Estimates from a network trained on simulations for known or invented materials (not simulated directly).

formula; symmetry; system; theory; remark; result
NaAcGe2O6; No. 15; -; ML-r²SCAN shifted to the HSE06 gap; -; Abbe number 48
CrRh5As; No. 123; -; ML-DFT (r2SCAN); -; transverse sound speed 3.1 km/s
ordered In0.4Ga0.6N; No. 143; antisite nitrogen on the gallium sublattice, at the allowed chemical potentials that minimize its formation energy; ML-r²SCAN with HSE06 band edges; further charges may be stable; formation energy with Fermi level at valence band top (charge -1) 8.5 eV
Y2Be3AuSi4; No. 115; -; ML-DFT (r2SCAN); -; permittivity at 633 nm (ε1) 1
PtIrSe4; No. 10; -; ML-r²SCAN+rVV10; -; mean sound speed 2.1 km/s
PtInTe4; C2/m; -; ML-r²SCAN+rVV10; -; magnetic moment 0.00 μB/atom
MnCu2GeSe4; C2; at 300 K; ML-DFT (r2SCAN); -; isochoric heat capacity 1.8 MJ/(m³ K)
CrSbTe3; No. 62; -; ML-DFT (r2SCAN); -; volume 30 Å³/atom
SnHf3Ti2; No. 189; -; ML-DFT (r2SCAN); -; interband ε2 (2 eV) 23
AgCuHgSiS4; No. 82; -; ML-DFT (r2SCAN); -; largest longitudinal d 9 pC/N
Fe2PdSc6; C2/m; -; ML-DFT (r2SCAN); -; lowest plasma frequency 1.5 eV
MgIn2S4 (100)/BeF2 (10-10) stack; -; -; ML-r²SCAN+rVV10; -; interface dipole -0.6 eV